Values estimated by a neural network for possibly hypothetical materials (not simulated directly).

* Nb2OS2 [I4/mmm]: ML-r2SCAN+rVV10 shear modulus G 43.7 GPa